# Output of a DFT surrogate for materials that may not exist (not simulated directly)

According to ML-DFT-HSE06, In4N3Cl3 (I213) has a predicted E_g of 2.12 eV.
At the ML-DFT-r2SCAN level, intermetallic CuAl5 (P6_3/mmc) shows a K_0 of 100 GPa.
At the ML-DFT-r2SCAN level, K1 Na1 O7 Se2 (P-1) shows a predicted E_g of 4.10 eV.
At the ML-DFT-r2SCAN level, the (001) surface of SrCaV2 (Pmma) shows an E_ads of H2O (r2SCAN) of -0.76 eV.
At the ML-r²SCAN+rVV10 level, ZnPo (zinc polonide) (F-43m) shows an isotope-pure κ_ph at T = 300 K, averaged over directions (BTE, r2SCAN) of 10.7 W/m·K.
At the ML-r²SCAN+rVV10 level, Cs2InHCl6 (Cm) shows a CBM effective mass of 0.70 m₀.
According to ML-DFT-r2SCAN, K6 Mo9 S20 Si6 Tl4 (P1) has an elastic shear modulus of 13.2 GPa.
According to ML-r²SCAN+rVV10 with HSE06 band edges, the hexagonal Zr (0001)/cubic BaSe (100) contact (remark: this method failed a lab check) has an electron Schottky barrier of 0.11 eV.
At the ML-r²SCAN with HSE06 band edges level, AlP (110) covered by Cr3Si (remark: this method failed a lab check) shows an electron Schottky barrier of 0.60 eV.
According to ML-DFT-r2SCAN, glassy Si71B29 (remark: a learned potential made the glass; the modulus is about 15% above a fully relaxed glass's) has a Young's modulus of elasticity of 106 GPa.
According to ML-DFT-r2SCAN, Sr2NbSn (Fm-3m) has a K_0 of 40.9 GPa.
According to ML-r²SCAN+rVV10, K(110) on Mo2C(111) (ζ-Fe2N structure) (remark: this method failed a lab check) has a separation work of 1.15 J/m^2.
According to ML-DFT-r2SCAN, a dilute Cu solute in Au (Fm-3m) has a solution enthalpy referenced to the pure solute element of 0.02 eV.
According to ML-r²SCAN+rVV10, monolayer MoSi2N4 on Bi(0001) has a work of adhesion W_adh for rigid separation of 0.24 J/m^2.
According to ML-DFT-r2SCAN, Ni3Ir/a-HfO2, with 2 O/nm² at the interface (remark: a learned potential made the glass) has a work of adhesion W_ad for rigid separation of 2.33 J/m^2.
At the ML-DFT-PBEsol level, BaSrYSi (barium strontium yttrium silicide) (R3m) shows an E_form of -0.29 eV per atom.
At the ML-r²SCAN with HSE06 band edges level, H at an interstitial site in BaPt2S3 (barium platinum sulfide) (P4_12_12) (remark: further charges may be stable) shows a trap level E_t − E_v (0/+) of 1.37 eV.
At the ML-DFT-r2SCAN level, Ba2 Hf1 O10 Sn3 Ti1 (P-1) shows an isotope-pure κ_ph at T = 300 K, averaged over directions (BTE, r2SCAN) of 2.39 W/m·K.
According to ML-DFT-r2SCAN, ordered ScIn0.5Ga0.5 (P4/mmm) has an elastic shear modulus of 41.2 GPa.
At the ML-r²SCAN+rVV10 level, amorphous C48H52 at 2.215 g/cm³ (remark: a learned potential made the glass) shows an energy of formation of 0.15 eV per atom.
According to ML-DFT-r2SCAN, the (100) surface of ordered Ta0.5Nb0.5N (P4/nnc) has a workfunction of 3.48 eV.
According to ML-r²SCAN with HSE06 band edges, LuB2 on ZnSe(110) (remark: this method failed a lab check) has an electron Schottky barrier of 0.69 eV.
According to ML-DFT-r2SCAN, O1 Po1 Sr1 Zn1 (P6_3mc) (remark: without LO-TO splitting) has a highest Γ-point phonon frequency of 570 cm^-1.
According to ML-r²SCAN+D3, glassy As3Ga1Si4S92 (remark: a learned potential made the glass) has a ΔE_f of -0.07 eV per atom.
At the ML-DFT-r2SCAN level, HfTiTa2 (F-43m) shows an unscreened plasma frequency of 5.76 eV.
According to ML-DFT-r2SCAN, LuOF (lutetium oxyfluoride) (P4/nmm) (remark: without LO-TO splitting) has a highest Γ-point phonon frequency of 564 cm^-1.
At the ML-r²SCAN+rVV10 level, amorphous Sn65Ga30In5 oxide (remark: a learned potential made the glass) shows an energy of formation of -1.81 eV per atom.
According to ML-DFT-r2SCAN, the (110) surface of La2Ru6H (Fm-3m) has a surface formation energy of 1.43 J/m^2.
At the ML-DFT-HSE06 level, Be vacancy in BeCN2 (Pca21) (remark: further charges may be stable) shows a trap level E_t − E_v (-/0) of 0.89 eV.
According to ML-DFT-HSE06, Zn2PuRuS6 (Fm-3m) has a predicted E_g of 0.21 eV.
According to ML-r²SCAN+rVV10 with HSE06 band edges, R-3m RbHoO2(0001) on P4/nmm PrOI(001) (remark: 4f levels left out) has an E_v(RbHoO2) - E_v(PrOI) of 3.20 eV.
At the ML-r²SCAN+rVV10 level, Ca2Zr2Ag2Te2S3 (P4mm) shows a predicted E_g of 0.00 eV.